According to ML-r2SCAN, Si6SnPd4W (space group Cmmm, No. 65) has a plasma frequency of 3.88 eV.
According to ML-r²SCAN+D3, amorphous As35Si18Te47 (remark: a learned potential made the glass) has a formation energy of 0.07 eV/atom.
At the ML-r²SCAN+rVV10 with HSE06 band edges level, monolayer PdSe2 on RhTe2 (remark: this method failed a lab check) shows a Schottky barrier height for electrons of 1.22 eV.
At the ML-r2SCAN level, ScNi on Ge(001) shows an interfacial energy of -0.51 J/m².
According to ML-r2SCAN, SrRhSb (space group Pnma) has a bulk modulus B of 78 GPa.
According to ML-r²SCAN+rVV10, NH4TlGe2Cl6 (space group P21, No. 4) has an electron band mass of 0.80 m₀.
According to ML-r2SCAN, the (1 1 1) surface of Hf2MnCaSe6 (space group P2/m, No. 10) has an ionization potential of 5.36 eV.
At the ML-r2SCAN level, Ca2YMnFeCoC5 (space group R3m) shows a shear modulus μ of 58 GPa.
According to ML-r2SCAN, PdSbTe (space group P213) (remark: without LO-TO splitting) has a highest optical phonon frequency at Γ of 175 cm-1.
At the ML-r²SCAN+rVV10 with HSE06 band edges level, tetragonal CuInSe2(110) with a cubic CsF(100) overlayer shows a VBM of CsF relative to CuInSe2 of -3.28 eV.
According to ML-r2SCAN, the (1 0 0) surface of In9ScY3La2 (space group Cmmm, No. 65) has a specific surface energy of 0.94 J/m².
According to ML-r²SCAN+U and HSE06, Ti7In2Fe17O42 (space group P1) has a low-frequency dielectric constant of 24.1.
At the ML-r2SCAN level, TiFe3O8 (space group Immm, No. 71) shows an E_form of -1.81 eV/atom.
At the ML-r2SCAN level, CaGa2F8 (space group C2/m, No. 12) shows a valence-band hole effective mass of 7.4 m₀.
According to ML-r2SCAN, PdCoO2 on AlGaAs2(110) has an interfacial energy of -2.90 J/m².
According to ML-RPBE, the (1 0 0) surface of AlY2Ge3 (space group Pnma, No. 62) has an O adsorption energy (RPBE) of -1.43 eV.
According to ML-r²SCAN+rVV10, Nb2MnSe2S4 (space group Cc, No. 9) has a shear modulus μ of 25.6 GPa.
At the ML-r2SCAN level, ScZnN (space group Amm2, No. 38) shows a shear modulus μ of 70 GPa.
According to ML-r2SCAN, the (101) surface of Sr3Ti2Si6 (space group I4/mmm) has a vacuum work function of 3.38 eV.
At the ML-r²SCAN+rVV10 with HSE06 band edges level, PbFCl-type LaSF(101) with a tetragonal LaCuOSe(100) overlayer, fit 3 shows a VBM of LaCuOSe relative to LaSF of 1.59 eV.
According to ML-r²SCAN with HSE06 band edges, ScPt3 on GaP(001) (remark: this method failed a lab check) has a Schottky barrier height for electrons of 1.04 eV.
According to ML-r2SCAN, Tm16SN7 (space group Cm, No. 8) (remark: without LO-TO splitting) has a highest optical phonon frequency at Γ of 492 cm-1.
At the ML-r2SCAN level, Mg2Si2SbP3 (space group C2) shows an ε_inf of 8.7.
At the ML-r²SCAN+rVV10 level, I41/amd Sn(101) on P21/m In6S7(001) (remark: this method failed a lab check) shows a W_sep of 0.56 J/m².
According to ML-r²SCAN+rVV10, the cubic NaF(100)/orthorhombic BaNb2O6(010) interface (remark: this method failed a lab check) has a W_sep of 0.59 J/m².
At the ML-r²SCAN+rVV10 with HSE06 band edges level, single-layer TiS3 supported on Cu(110) (remark: this method failed a lab check) shows a Schottky barrier height for electrons of 0.20 eV.
According to ML-r²SCAN+rVV10, a pair of Be_Cd and Cd_Be antisite defects in Cd3BeMg2Se2S4 (space group I-4, No. 82) (charge: 0) has an antisite pair formation energy (nearby sites) of 0.36 eV.
At the ML model of a learned potential level, a-SiYTaOxNy (Si:Y:Ta = 37:32:31, O:N = 75:25) shows a density ρ of 5.41 g/cm³.
At the ML-HSE06 + SOC level, an Al0.625Ga0.375As/In0.125Al0.875As heterostructure (substrate: AlAs0.4375Sb0.5625(001)) (remark: this method failed a lab check) shows a VBM of Al0.625Ga0.375As relative to In0.125Al0.875As of 0.19 eV.
At the ML-r²SCAN with hybrid band edges level, a-Ta2Zr2O9/4H-SiC (remark: a learned potential made the glass; this method failed a lab check) shows an electron injection barrier of 0.32 eV.
According to ML-r²SCAN+rVV10, Cs2P3 (space group Cmc21, No. 36) has an estimated E_g of 0.96 eV.
According to ML-r²SCAN+rVV10, Hf and Sb on each other's sites in HfSb (space group P213) (charge: 0) has an antisite pair formation energy (nearby sites) of 4.02 eV.